Estimates for ideal, clean interfaces

Formula	Method	Remark	Work of separation [J/m2]
hexagonal NbN (10$\bar{1}$0)/cubic BaZrO$_3$ (100) junction	surrogate r2SCAN+rVV10	this method failed a lab check: work of separation	1.78
cubic MgAl$_2$O$_4$ (100)/orthorhombic ZnSb (100) junction	surrogate r2SCAN+rVV10	-	0.99
Fe(110) on C-ended Ti3AlC(111) (antiperovskite structure)	surrogate r2SCAN+rVV10	this method has passed no lab check, and failed one on pairs that react	4.77
tetragonal NbTe$_4$ (100)/tetragonal NbP (001) junction	surrogate r2SCAN+rVV10	-	2.25
R-3m CaCN2(01-12) on I-42m Ag2ZnSnS4(001)	surrogate r2SCAN+rVV10	-	0.55
monoclinic TaSb$_2$ (10$\bar{1}$)/bcc Cr (111) junction	surrogate r2SCAN+rVV10	-	2.83
Pt(001) on N-ended MoN(11−20) (δ-MoN structure)	surrogate r2SCAN+rVV10	this method has passed no lab check, and failed one on pairs that react	2.39
P6/mmm AlB2(0001) on P-6m2 TaN(10-11)	surrogate r2SCAN+rVV10	-	4.49
Pm-3m HfRu(110) on P63/mmc Er(10-10)	surrogate r2SCAN+rVV10	-	3.26
KAgO(110) (I4/mmm) on Ag2BaSnSe4(010) (I222)	surrogate r2SCAN+rVV10	-	0.34
hexagonal YSi$_2$ (11$\bar{2}$0)/orthorhombic Ag$_2$BaSnS$_4$ (010) junction	surrogate r2SCAN+rVV10	this method failed a lab check: work of separation	0.63
tetragonal MoO$_2$ (100)/monoclinic LaNbO$_4$ (22$\bar{1}$) junction	surrogate r2SCAN+rVV10	this method failed a lab check: work of separation	1.4
cubic CoAl (111)/tetragonal CuAu (110) junction	surrogate r2SCAN+rVV10	-	3.35
orthorhombic SrSn (010)/monoclinic MoO$_2$ (100) junction	surrogate r2SCAN+rVV10	-	1.35
Cmce BaSiN2(010) on Fm-3m K2Se(110)	surrogate r2SCAN+rVV10	-	0.43
tetragonal MoSi$_2$ (001)/monoclinic SrBi$_2$O$_4$ (100) junction	surrogate r2SCAN+rVV10	this method failed a lab check: work of separation	0.4
rhombohedral Bi$_2$Te$_2$Se (0001)/cubic Bi$_2$Sn$_2$O$_7$ (110) junction	surrogate r2SCAN+rVV10	-	0.2
B2 ThTe (110)/tetragonal CuAu (110) junction	surrogate r2SCAN+rVV10	-	2.21
B2 TmTl (111)/fcc Cu (100) junction	surrogate r2SCAN+rVV10	-	2.41
tetragonal Sr$_2$Nb$_5$O$_9$ (001)/orthorhombic SrHfO$_3$ (010) junction	surrogate r2SCAN+rVV10	this method failed a lab check: work of separation	2.94
hexagonal YCuO$_2$ (11$\bar{2}$0)/orthorhombic Sr$_3$As$_4$ (110) junction	surrogate r2SCAN+rVV10	-	1.3
Ca(111) on LiYF4(101) (scheelite structure)	surrogate r2SCAN+rVV10	this method failed a lab check: a work of adhesion's change between two substrates	0.61
orthorhombic Sr$_2$Ta$_2$O$_7$ (010)/NaCl-type KI (110) junction	surrogate r2SCAN+rVV10	-	0.41
face-centered cubic Pd (100)/orthorhombic ScSi (111) junction	surrogate r2SCAN+rVV10	-	4.29